Crystal	Symmetry	Functional	Result
Cu2NiSnS4	C2	ML-DFT (r2SCAN)	hole effective mass 0.94 m_e
Rb2Mn3Cu4Te3O18	R-3m, No. 166	ML-r²SCAN+U	hole effective mass 5.4 m_e
LiTlCa2O4	I4/mmm, No. 139	ML-r²SCAN+rVV10	hole effective mass 1.06 m_e
LaMg2GaO5	I4/mcm	ML-DFT (r2SCAN)	hole effective mass 1.72 m_e
Na4Li2Mg3I6Br6	Cmmm, No. 65	ML-r²SCAN+U+rVV10	hole effective mass 1.94 m_e
AlVO4	R-3, No. 148	ML-DFT (r2SCAN)	hole effective mass 9.0 m_e
Lu3Sc3O8	C2, No. 5	ML-r²SCAN+U	hole effective mass 2.54 m_e
Rb2PtAuF7	P-3m1, No. 164	ML-DFT (r2SCAN)	hole effective mass 3.12 m_e
C18H26F12HgN2P2S2	P-1, No. 2	ML-r²SCAN+rVV10	hole effective mass 9.1 m_e
NaAgTiF6	P312, No. 149	ML-DFT (r2SCAN)	hole effective mass 17.6 m_e
LuAlTeO6	P1	ML-r²SCAN+U	hole effective mass 6.3 m_e
Li4CoTaO6	C2, No. 5	ML-DFT (r2SCAN)	hole effective mass 6.8 m_e
K2Na4Te3O3F12	Cmcm, No. 63	ML-DFT (r2SCAN)	hole effective mass 16.9 m_e
Ca3SnTe4	Cmcm, No. 63	ML-r²SCAN+rVV10	hole effective mass 0.198 m_e
C5H7Br3N2	P21/c	ML-r²SCAN+rVV10	hole effective mass 4.8 m_e
K2Cu(O2)Cl4	I4/mmm, No. 139	ML-r²SCAN+rVV10	hole effective mass 3.3 m_e
K4AlAsSO9	P21, No. 4	ML-r²SCAN+rVV10, averaged at 300 K	average hole effective mass 19.8 m_e
LuV(PO4)2(SO4)	P63/mmc, No. 194	ML-DFT (r2SCAN)	hole effective mass 4.1 m_e
Y3LuIn4F24	R-3, No. 148	ML-DFT (r2SCAN)	hole effective mass 18.7 m_e
InOF	R-3, No. 148	ML-DFT (r2SCAN)	hole effective mass 5.6 m_e
Li6BrCl5	P3m1	ML-r²SCAN+rVV10	hole effective mass 2.68 m_e
C13H17ClO5Se	Pmmm	ML-r²SCAN+rVV10	hole effective mass 6.1 m_e
Fr3CsCd2I6Br2	Pm, No. 6	ML-r²SCAN+rVV10	hole effective mass 1.88 m_e
Cs2GeO2S	C2/m	ML-r²SCAN+rVV10	hole effective mass 5.1 m_e